Estimates, from a fitted model

Each compound, then its ML-estimated formation enthalpy [eV/atom]
Si2As2O (Cmc21): -0.85
Be3NdCl9: -1.99
titanium dicarbide: -0.37
scandium oxyiodide (Pmmn): -2.81
Ta2BaGe: -0.30
Bi3Mn2Cs5F18: -2.74
Cs2Cl4Te: -1.57
Ni3In4K2F20: -2.63
WLu3BO9: -3.23
cadmium selenate: -1.09
EuK3H5: -0.42
lead metaborate: -2.26
La8Li2O13: -3.52
NiGd2O4: -3.02
CuCd: -0.04
CsTlTe2: -0.66
HfFe: -0.29
GaLa3 (P63/mmc): -0.38
YCl3H12S6: -0.59
Mg3Ba: -0.08
potassium hexabromohafnate: -1.89
W0.96Mo0.04N0.98: -0.27
NbAl1.41Cu0.59 (P63/mmc): -0.44
Mn7GeO12: -2.03
Ce3O: -1.52
MnBi2O4 (P42/mbc): -1.50
ruthenium tetroxide: -0.64
tin(II) nitride: 0.06
Cu1.764Ag0.196S: -0.24
AgTeP: -0.05
NaScI4: -1.40
lithium hafnate: -3.09